Values estimated by a neural network for possibly hypothetical materials (not first-principles results):

- amorphous Ta61Ge21Ti11Hf7 oxide: ML-r²SCAN+rVV10 (remark: a learned potential made the glass) Young's modulus E 88 GPa
- IrNb$_8$Ta$_6$Ti (P4/mmm): ML-r2SCAN estimated band gap 0.00 eV
- SiKO$_x$N$_y$ glass (Si:K = 67:33, O:N = 95:5): ML-r²SCAN+rVV10 (remark: a learned potential made the glass) energy of formation -2.73 eV per atom
- Sb (C2/m), dilute Al solute: ML-r²SCAN+rVV10 ΔH$_{sol}$ (elemental solute reference) 0.28 eV
- F$_5$RbTh (Pbcm): ML-r2SCAN E$_f$ -3.92 eV per atom
- Y2Mo4O15 (P21/c), Nb on Mo's site, in the growth that favours it most: ML-r²SCAN with HSE06 band edges (remark: further charges may be stable) E$_{form}$ (E$_F$ at midgap) 2.34 eV
- Pd2Pt11 (I-43m), neutral Pt vacancy, Pt-rich: ML-r2SCAN E$_f$ 0.51 eV
- Si$_{0.68}$Al$_{0.14}$Zr$_{0.09}$Li$_{0.09}$O$_{1.795}$ glass: ML-r²SCAN+rVV10 (remark: a learned potential made the glass) energy of formation -3.02 eV per atom
- GaO$_6$Sc$_3$ (R$\bar{3}$), substitutional Mn impurity at the Sc site: ML-r²SCAN with HSE06 band edges (remark: further charges may be stable) acceptor ionization energy (0/-1) 3.38 eV
- Ge$_3$Ir$_4$MgY$_2$ (P$\bar{4}$m2): ML-r2SCAN free-carrier plasma frequency 3.71 eV
- CdCl$_6$In$_2$Mn (R$\bar{3}$): ML-HSE06 estimated band gap 3.64 eV
- Ca$_3$Ge$_3$Rh$_2$ (Pnma): ML-r2SCAN free-carrier plasma frequency 2.70 eV
- Nb$_{0.6}$Hf$_{0.4}$O$_{1.67}$N$_{0.42}$ in contact with SiGe$_3$: ML-r²SCAN with hybrid band edges (remark: a learned potential made the glass; this method failed a lab check) conduction band discontinuity (Nb$_{0.6}$Hf$_{0.4}$O$_{1.67}$N$_{0.42}$ relative to SiGe$_3$) 0.63 eV
- B$_3$Rh$_5$S$_{12}$ (C2/c), temperature: 300: ML-r²SCAN+rVV10 isotope-pure κ$_{ph}$ at room temperature, averaged over directions (BTE, r2SCAN) 17.7 W/(m·K)
- In$_{0.125}$Al$_{0.625}$Ga$_{0.25}$As$_{0.3125}$Sb$_{0.6875}$/HgCdSe (43.75% Hg) interface on a (001) InP substrate: ML-HSE06 + spin-orbit coupling (remark: this method failed a lab check) conduction band lineup (Hg$_{0.4375}$Cd$_{0.5625}$Se measured from In$_{0.125}$Al$_{0.625}$Ga$_{0.25}$As$_{0.3125}$Sb$_{0.6875}$) -1.46 eV
- Bi$_2$O$_7$SeTe (P2$_1$): ML-HSE06 high-frequency dielectric constant 4.32